compound	symmetry	method	high-frequency relative permittivity
LaNb6Cr5W3O30	P21/m	ML-HSE06	6.28